InDy3P2 (Immm) by ML-r2SCAN -> bulk modulus B 78 GPa
Mo2B contact to 4H-SiC(000-1) by ML-r2SCAN -> interface energy 2.48 J/m2
InGaAs (12.5% In)/GaPSb (31.25% Sb), (001) orientation, at the in-plane lattice constant of Si0.5Ge0.5 by ML-HSE06 with spin–orbit coupling (remark: this method failed a lab check) -> conduction band offset (GaP0.6875Sb0.3125 relative to In0.125Ga0.875As) 0.38 eV
GaNb6Ca (Pmma) by ML-r2SCAN -> plasma frequency 3.44 eV